Approximate values: calculated results with some random noise added.

At the approximate DFT (r2SCAN) level, the ε(+/-) − Ev for C on O's site next to F on O's site in beta-Ga2O3 (C2/m) is 2.39 eV.
Note on the arsenic impurity occupying silicon site 1 in plane 5, surrounded by 4 Si, at an amorphous Ti0.50Si0.50 contact on silicon (sample 11): n-SBH change with approximate HSE06 (VASP, unrelaxed, k points: 2) is -0.71 eV.
Within approximate hybrid DFT (HSE06), the ε(2+/+) − Ev for a defect pair of Hf-site Ti and O-site F in monoclinic hafnium zirconate (HfZrO4) (Pc, #7, ordered alloy structure) comes to 0.38 eV.
According to approximate DFT (r2SCAN), the diffusion activation energy for Rh-vacancy-assisted migration of Rh-site Sn in metallic rhodium (Rh) equals 3.18 eV.
For interstitial O at the Ge/Si(110) interface (sheet concentration of 1.59×10¹⁴ atoms/cm²), the approximate DFT (r2SCAN) E(impurity in Ge) − E(impurity in Si) is about 1.59 eV.
What does approximate DFT (r2SCAN) give for the GB segregation energy at the energetically preferred site of W-doped Ag at 450 K? about -0.32 eV.
When RhGa deposited on GaN(000-1) (remark: this method failed its lab check) is treated with approximate r²SCAN with HSE06 band edges, the p-type barrier height is 1.1 eV.
Checked the approximate r²SCAN+rVV10 ideal work of separation (unrelaxed) for 1L h-BN supported on Sc(10-10) and got 1.5 J/m2.
With exchange and correlation described by approximate hybrid DFT (HSE06), the Ec − ε(2+/+) for In-site Mo in bixbyite indium sesquioxide is 0.15 eV.
Within the approximate hybrid DFT (HSE06) approximation, the migration barrier in all three dimensions for interstitial Br diffusion in cubic boron monoarsenide (BAs) (F-43m, #216, zinc-blende, 1+ charge state) takes the value 1.50 eV.
For the carbon-substituted Σ17(410) boundary in copper (second structure, solute on the tightly packed site), we find the approximate r²SCAN (Ansatz, on a learned potential's structure, mesh ang: 32) grain boundary segregation energy per defect to be about -1.3 eV.
What does approximate DFT (r2SCAN) give for the migration barrier in all three dimensions of interstitial Co diffusion in cubic calcium difluoride (CaF2) (Fm-3m, #225, fluorite-type, 1+ charge state, unpaired electrons: 2)? 1.99 eV.
